Every entry in this file is a machine-learned estimate of what the listed functional would return, not a calculated or measured result. Some random noise has been added.

Within surrogate r2SCAN+rVV10, the relaxed separation energy per unit area for the Ru(0001)/LaAlO3(10-10) (rhombohedral perovskite structure) stack with 7.1 B atoms per square nanometre between the layers (remark: this method failed a lab check: a work of adhesion's change between two substrates) comes to 1.8 J/m².
With exchange and correlation described by surrogate HSE06, the binding energy (separated minus paired, all defects neutral) for an extra Cl atom between lattice sites paired with interstitial Cr at nearest-neighbour distance in cubic BN is 4.2 eV.
We consider Cr at a site normally held by Ge paired with F at an interstitial site at nearest-neighbour distance in SiGe, ordered as zinc blende (the real alloy is random), for which the surrogate HSE06 binding energy (cost of moving the two defects far apart, all species neutral) is 1.9 eV.
Surrogate r2SCAN+rVV10 | an overlayer of CuPd(110) on tugarinovite-type WO2(100) with a sheet density of 2.7e14 Cl atoms per cm² at the buried interface (remark: this method has passed no lab check, and failed one on pairs that react) | work of adhesion (energy per area to part the interface into relaxed surfaces, leaving the impurity where the energy is lower) | about 0.8 J/m2
Here the interfacial work of separation for Co(0001) bonded to Ta2O5(100) (B-type pentoxide structure) with a sheet density of 2.5e14 B atoms per cm² in between (remark: not checked against measurements) is given by surrogate r2SCAN as 1.3 J/m2.
Density functional theory with surrogate HSE06 puts the pairing energy (isolated neutral defects minus neutral pair, positive if bound) for the Ag-on-Ga substitution immediately neighbouring Y substituting for Ga in GaSb at 0.9 eV.
For the segregation energy (energy change on moving the dopant from inside the semiconductor to its most stable interface site) for the LaGa2 (relaxed from COD 8101139)/Si(110) heterointerface hosting the B_i defect (remark: an idealized interface), the surrogate r2SCAN value is about -3.2 eV.
For the interfacial work of separation (both surfaces relaxed, impurity retained by the one that binds it more strongly) for the W(110)/PtCoO2(11-20) (delafossite structure) stack with an amount of Cl equivalent to 0.69 ML between the layers (remark: not checked against measurements), the surrogate r2SCAN value is 0.1 J/m².
For one Pd atom in an interstitial position at the buried interface of amorphous SiO2-covered SiGe3(001) (remark: an idealized interface; a learned potential made the glass), the segregation energy (final minus initial energy as the dopant leaves the semiconductor interior for the best interface site) at the surrogate r2SCAN level of theory is -1.4 eV.
The predicted relaxed separation energy per unit area for an interface holding H at a dose of 9.2e14 cm^-2 between W(110) and X2 oxyorthosilicate-type Y2SiO5(-111) (remark: not checked against measurements), using surrogate r2SCAN, is about 0.8 J/m².
If surrogate r2SCAN is used for Ge at a site normally held by Si at the interface of La2Ni3 (relaxed from COD 1540869) on Si(110) (remark: an idealized interface), the resulting segregation energy (best interface site versus semiconductor bulk, negative values favour pile-up) is -0.5 eV.
